Neural-network predictions for possibly hypothetical materials (not simulated directly).

According to ML-r²SCAN+U, cesium strontium trifluoride (CsSrF3) (Pnma) has a mh of 10.9 m₀.

According to ML-r²SCAN+rVV10, amorphous Ti–Te–S (15 at.% Ti, 51 at.% Te and 34 at.% S) (remark: a learned potential made the glass) has a formation energy per atom of -0.34 eV per atom.